Surrogate-model predictions

Task: estimate the ML-predicted DFT-HSE06 result for the Na–Y complex (Na_{Hf}–Y_{Zr}) in HfZrO₄ (Pc, no. 7) (long-range-ordered alloy).
Answer: pairing energy ((Na_{Hf}–Y_{Zr})²⁻ formed from Na_{Hf}¹⁻ + Y_{Zr}¹⁻, > 0 is attractive) 0.11 eV

Task: estimate the surrogate DFT-HSE06 result for the Lu–N complex (Lu_{Al}–N_{O}) in corundum (Al₂O₃).
Answer: pairing energy ((Lu_{Al}–N_{O})⁰ formed from Lu_{Al}⁰ + N_{O}⁰, > 0 is attractive) 0.09 eV

Task: estimate the ML-predicted DFT-HSE06 result for the Au–Bi complex (Au_{C}–Bi_{Si}) in 4H-SiC.
Answer: pairing energy ((Au_{C}–Bi_{Si})¹⁺ formed from Au_{C}⁰ + Bi_{Si}¹⁺, > 0 is attractive) 0.71 eV

Task: estimate the estimated DFT-HSE06 result for Ca on Ga's site next to interstitial Cl in wurtzite GaN (P63mc).
Answer: pairing energy ((Ca_{Ga}–Clᵢ)⁰ formed from Ca_{Ga}¹⁻ + Clᵢ¹⁺, > 0 is attractive) 1.01 eV

Q: What does ML-estimated DFT-HSE06 give for Ca on Ti's site next to Si on Ti's site in anatase TiO2 (I41/amd)?
A: The pairing energy ((Ca_{Ti}–Si_{Ti})⁰ formed from Ca_{Ti}⁰ + Si_{Ti}⁰, > 0 is attractive) is 0.7 eV.

Q: What does ML-estimated DFT-HSE06 give for the Sc–Y complex (Sc_{Si}–Y_{Si}) in alpha-quartz SiO₂ (P3₂21, no. 154) (remark: shallow levels aren't counted)?
A: The transition level ε(0/1-) measured from the VBM is 2.02 eV.

Q: What does estimated DFT-HSE06 give for Mo on Ge's site next to S on O's site in rutile GeO2 (P42/mnm) (remark: shallow levels aren't counted)?
A: The transition level ε(4+/2+) measured down from the CBM is 3.46 eV.

Task: estimate the ML-estimated DFT-HSE06 result for interstitial H next to interstitial Ni in 2H-MoS2 (P63/mmc).
Answer: pairing energy ((Hᵢ–Niᵢ)¹⁺ formed from Hᵢ¹⁺ + Niᵢ⁰, > 0 is attractive) 0.25 eV

Task: estimate the ML-estimated DFT-HSE06 result for the N–Cl complex (N_{Ge}–Clᵢ) in diamond-cubic Ge.
Answer: pairing energy (p-type limit, EF = Ev, > 0 is attractive) 1.23 eV

Q: What does ML-predicted DFT-HSE06 give for a pair made of a monovacancy and a vanadium interstitial in diamond cubic Si (remark: shallow levels aren't counted)?
A: The transition level ε(0/1-) measured from the VBM is 0.76 eV.

Q: What does ML-estimated DFT-HSE06 give for F on O's site next to Si on O's site in monoclinic HfO2 (P21/c) (remark: shallow levels aren't counted)?
A: The transition level ε(7+/5+) measured from the VBM is 1.79 eV.

Q: What does ML-predicted DFT-HSE06 give for the Ga–S complex (Ga_{C}–S_{C}) in C (Fd-3m, no. 227) (remark: shallow levels aren't counted)?
A: The transition level ε(1+/0) measured down from the CBM is 1.38 eV.